Approximate values: calculated results with some random noise added.

Estimated hole barrier for RhBi/Ge(111) (remark: this method failed its lab check) (approximate r²SCAN with HSE06 band edges): 0.13 eV.
Density functional theory with approximate r²SCAN with HSE06 band edges puts the hole barrier for TiN/H-terminated diamond(100) (remark: this method failed its lab check) at about 0.3 eV.
According to approximate r²SCAN+rVV10 with HSE06 band edges, the hole barrier for a film of L21 Co₂FeAl(100) on stannite Ag₂ZnSnS₄(001) (remark: this method failed a lab check: a barrier's change between two metals on one substrate) equals 1.0 eV.
Within the approximate r²SCAN with HSE06 band edges approximation, the hole barrier for Cr3Si on Si(001), with segregated As (remark: this method failed its lab check) takes the value 0.52 eV.
Within approximate r²SCAN with HSE06 band edges, the hole barrier for Mg₃La/SiGe(100) (remark: this method failed its lab check) comes to about 0.8 eV.
The value we adopt for the approximate r²SCAN+rVV10 with HSE06 band edges hole barrier of Fm-3m CoSi2(111) on R-3m KNdTe2(10-14) (remark: this method failed a lab check: a barrier's change between two metals on one substrate; 4f levels left out) is about 0.19 eV.
This section concerns Ir/InAlP₂(001) (remark: this method failed a lab check: a barrier's change between two contacts on one III–V crystal; this method failed a lab check: a barrier's change between two nitrides or other such compounds on Si or Ge), whose hole barrier in approximate r²SCAN with HSE06 band edges is 1.07 eV.
As for a film of D03 Fe₃Si(111) on trigonal SrMg₂Sb₂(0001) (remark: this method failed a lab check: a barrier's change between two metals on one substrate), the hole barrier with approximate r²SCAN+rVV10 with HSE06 band edges comes out at about 0.34 eV.
Note on a film of rhombohedral Pd₂₀Te₇(11-20) on β-Lu₂Si₂O₇(110) (remark: this method failed a lab check: a barrier's change between two metals on one substrate): hole barrier with approximate r²SCAN+rVV10 with HSE06 band edges is about 4.04 eV.
If approximate r²SCAN with HSE06 band edges is used for YS on N-terminated diamond(111) (remark: this method failed its lab check), the resulting hole barrier is about 4.2 eV.
Here the hole barrier for amorphous La2O3 on GaAs (remark: a learned potential made the glass; this method failed its lab check) is given by approximate r²SCAN with hybrid band edges as 1.35 eV.
Question: For P4/mmm TiAl(110) on I4/mmm Bi2O2Se(103) (remark: this method failed a lab check: a barrier's change between two metals on one substrate), what is the hole barrier in approximate r²SCAN+rVV10 with HSE06 band edges? Answer: 0.94 eV.
[approximate r²SCAN with hybrid band edges] The hole barrier for amorphous Hf2La2O7 on 4H-SiC (remark: a learned potential made the glass) is about 2.00 eV.
Result for the phosphorene monolayer/V(110) interface (remark: the sheet didn't stay whole; this method failed a lab check: a barrier's change between two contacts, against spectra), approximate r²SCAN+rVV10 with HSE06 band edges level, hole barrier: 0.84 eV.
For reference, the approximate r²SCAN with HSE06 band edges hole barrier for RhBi/4H-SiC(0001) (remark: this method failed its lab check) is 1.99 eV.
The predicted hole barrier for Ni₂B/H-terminated diamond(111) (remark: this method failed its lab check), using approximate r²SCAN with HSE06 band edges, is 0.7 eV.
Here the hole barrier for NiSb₂/Si(110) (remark: this method failed its lab check) is given by approximate r²SCAN with HSE06 band edges as 0.60 eV.
